Surrogate-model predictions

formula; functional; remark; result
P63/mmc Er(0001) on top of F-43m YNiSb(110); ML-predicted r2SCAN+rVV10; this method failed a lab check: work of separation; work per unit area to separate the interface into two free surfaces 2.42 J m-2
I4/mcm CuAl2(110) on top of P63/mmc Hf(10-10); ML-predicted r2SCAN+rVV10; -; work per unit area to separate the interface into two free surfaces 3.34 J m-2
Fdd2 Y3Ge5(001) on top of I4/m Ba2CaWO6(112); ML-predicted r2SCAN+rVV10; this method failed a lab check: work of separation; work per unit area to separate the interface into two free surfaces 1.31 J m-2
Pm-3m LaSn3(111) on top of P3221 CaIr2P2(0001); ML-predicted r2SCAN+rVV10; this method failed a lab check: work of separation; work per unit area to separate the interface into two free surfaces 2.02 J m-2
Fm-3m Au(111) on Pnma FeB(110); ML-predicted r2SCAN+rVV10; -; work per unit area to separate the interface into two free surfaces 2.26 J m-2
P-4m2 Si3Ge(112) [diamond structure (110)] on top of Pnma YScO3(001); ML-predicted r2SCAN+rVV10; -; work per unit area to separate the interface into two free surfaces 1.96 J m-2
P4/nmm ZrS(001) on top of I4/mmm OsAl2(001); ML-predicted r2SCAN+rVV10; this method failed a lab check: work of separation; work per unit area to separate the interface into two free surfaces 1.06 J m-2
Ca(001)/Mo2N(100) interface; ML-predicted r2SCAN+rVV10; this method has passed no lab check, and failed one on pairs that react; reversible work per unit area to separate the interface into two free surfaces 1.86 J m-2
W(110) on VSi2(0001) (C40 structure); ML-predicted r2SCAN+rVV10; this method has passed no lab check, and failed one on pairs that react; reversible work per unit area to separate the interface into two free surfaces 5.36 J m-2
Fd-3m Si(110) on I4/m Ga2Te5(101); ML-predicted r2SCAN+rVV10; -; work per unit area to separate the interface into two free surfaces 1.46 J m-2
P6322 Ni3N(10-11) on I4/mmm WSi2(101); ML-predicted r2SCAN+rVV10; -; work per unit area to separate the interface into two free surfaces 5.2 J m-2
Fd-3m YIr2(111) on top of I-42m V3S(110); ML-predicted r2SCAN+rVV10; -; work per unit area to separate the interface into two free surfaces 3.1 J m-2